Values estimated by a neural network for known or invented materials (not calculations).

Task: estimate the ML-r2SCAN result for LaNiMgSn₂ (space group #189).
Answer: elastic tensor component C44 44 GPa

Q: What does ML-r2SCAN+rVV10 give for C₁₆H₁₄F₂N₂O₂ (space group #2)?
A: The energy separation between the two highest valence bands is 0.07 eV.